Properties predicted by machine learning for materials that may not exist (not calculations):

- film of tetragonal Zr₃GeO₈(101) on cubic NbRuSb(110): ML-r²SCAN+rVV10 with HSE06 band edges VBO (film relative to the substrate) -3.61 eV